Machine-learning estimates (not calculations).

[an ML model of a learned potential] amorphous Y40Si33La18Mg9 oxide: volumetric mass density = 4.50 g/cm^3
[ML-r2SCAN] CaRuBN [P4/nmm, No. 129]: E_form = -0.86 eV atom⁻¹
[ML-r2SCAN] boron in aluminum at 800 K: intergranular segregation free energy = -0.77 eV
[ML-r²SCAN with hybrid band edges] a-HfTiO4/InGaAs2 gate stack (remark: a learned potential made the glass; this method failed a lab check): ΔEc (barrier for electrons) = 1.91 eV
[ML-r²SCAN+U] SrCrAs2O7(101) slab [P-1, No. 2], from the bulk band edges: ionisation energy = 5.17 eV
[ML-HSE06] LiCu3O2(001) slab [Ibam, No. 72], from the bulk band edges: ionisation energy = 4.87 eV
[ML-r2SCAN] Pt5Zn6 [Immm, No. 71]: bulk modulus K = 176 GPa
[ML-r2SCAN] W3Sn on amorphous ZrO2 (remark: a learned potential made the glass; this method failed a lab check): metal gate effective work function = 4.30 eV
[ML-HSE06 + spin-orbit coupling] AlP/Zn0.25Cd0.75S0.8125Se0.1875 on GaAs(001) (remark: this method failed a lab check): valence band offset (AlP relative to Zn0.25Cd0.75S0.8125Se0.1875) = 0.47 eV
[ML-r²SCAN+rVV10] amorphous Si0.5Ge0.39B0.11O0.778N0.778 (remark: a learned potential made the glass): volumetric mass density = 3.37 g/cm^3
[ML-HSE06] NiIr2Te2 [Ibam, No. 72]: estimated band-gap energy = 0.00 eV
[ML-r²SCAN+U] Mg2AlFeCo2O8 [P-1, No. 2], Fe and Co on each other's sites, charge: 0: formation energy of a pair of neighbouring anti-site defects = 0.11 eV
[ML-r2SCAN] amorphous Au48Zr5B5P42 (at.%) (remark: a learned potential made the glass): volumetric mass density = 10.55 g/cm^3
[ML-r²SCAN+rVV10] TiN (001) with a Sn (100) overlayer (remark: this method failed a lab check): ideal work of separation = 1.06 J/m2
[ML-r2SCAN] ordered Hf6ScTe0.5S0.5 [P1, No. 1]: estimated band-gap energy = 0.00 eV
[ML-r2SCAN] SrAu2(SB4)4 [C2/m, No. 12]: bulk modulus K = 118 GPa
[an ML model of a learned potential] amorphous Si0.43Ta0.35Al0.22O1.28N0.523: volumetric mass density = 4.69 g/cm^3
[ML-r²SCAN+rVV10] Re2BrCl7 [P2/c]: E_form = -0.82 eV atom⁻¹
[ML-PBEsol + spin-orbit coupling] ScZrFeCo [P63mc]: resistivity ρ at 300 K = 52 μΩ cm
[ML-r2SCAN] In2HfF6 [P-3m1, No. 164]: estimated band-gap energy = 1.91 eV
[ML-r²SCAN+rVV10] bilayer TaS2Cl2 (remark: this method failed a lab check): W_sep = 0.228 J/m2
[ML-r2SCAN] Sr3ZnSi2 [Pnma, No. 62]: plasma energy = 1.11 eV
[ML-r²SCAN+rVV10] BiTeS4 [P1]: E_form = -0.11 eV atom⁻¹
[ML-r²SCAN+rVV10 with HSE06 band edges] Cmcm NiB(010) on Pnma CaZrO3(100) (remark: this method failed a lab check): n-type Schottky barrier height = 2.13 eV
[ML-HSE06] Sr3CaMn4N8 [I-4m2]: estimated band-gap energy = 0.03 eV
[ML-r²SCAN+rVV10 with HSE06 band edges] Ta2O5 (100) with a Be (0001) overlayer: n-type Schottky barrier height = 0.76 eV
[ML-r²SCAN+U] C5H11NO(010) slab [P21/c, No. 14], from the bulk band edges: ionisation energy = 5.85 eV
[ML-r2SCAN] Zn3V on amorphous Al2O3 (remark: a learned potential made the glass): unrelaxed interfacial separation energy per unit area = 0.82 J/m2
[ML-r2SCAN] Ta2V3Ir6(010) slab [Cmmm, No. 65]: surface formation energy = 2.83 J/m2
[ML-r²SCAN+rVV10] Au(111) on AlN(11−20) (wurtzite structure) (remark: this method failed a lab check): ideal work of separation = 1.45 J/m2
[ML-r2SCAN] BaAcLaThP4 [Pnma, No. 62]: bulk modulus K = 67 GPa
[an ML model of a dielectric-dependent hybrid + spin-orbit coupling] PbZr0.75Hf0.25O3/NaTa0.5Sb0.5O3 on LaAl0.75In0.25O3(001) (remark: this method failed a lab check): valence band offset (PbZr0.75Hf0.25O3 relative to NaTa0.5Sb0.5O3) = 1.69 eV